| compound | symmetry | functional | largest longitudinal e [C/m²] |
|---|---|---|---|
| LuNiSb | F-43m | ML-r2SCAN meta-GGA | 0.4 |
| SnCuNp$_{3}$Se$_{7}$ | P6$_{3}$ | ML-r²SCAN+rVV10 and r²SCAN | 0.7 |
| PdFeAsO6 | P42nm | ML-r²SCAN+U and PBEsol+U | 0.2 |
| ZnScInF$_6$ | P312 | ML-r²SCAN+U and HSE06 | 0.2 |
| Si3Ag3Sn2P6 | F-43m | ML-r2SCAN meta-GGA | 0.0 |
| Ag$_3$MoS$_3$Cl$_3$ | R3 | ML-r2SCAN meta-GGA | 0.2 |
| In$_7$Se$_{10}$ | R32 | ML-r²SCAN+rVV10 and r²SCAN | 0.2 |
| In5As3S3 | P21 | ML-r2SCAN meta-GGA | 0.3 |
| CeZr3O8 | P1 | ML-r2SCAN meta-GGA | 2.0 |
| Ho$_2$TeSe$_2$ | R3m | ML-r²SCAN+rVV10 and r²SCAN | 0.3 |
| CeHfSn$_6$O$_{16}$ | Ama2 | ML-r2SCAN meta-GGA | 0.1 |
| Hf$_3$H$_3$MnRbO$_6$ | P2$_1$3 | ML-r²SCAN+U+rVV10 and HSE06 | 0.2 |
| BaAg$_2$TiS$_4$ | I222 | ML-r²SCAN+rVV10 and r²SCAN | 0.1 |
| LuFe$_3$(InO$_3$)$_4$ | R32 | ML-r²SCAN+U and HSE06 | 0.5 |
| Li$_3$WO$_3$F$_3$ | R3 | ML-r2SCAN meta-GGA | 0.8 |
| CaAg$_2$TiS$_4$ | I222 | ML-r2SCAN meta-GGA | 0.6 |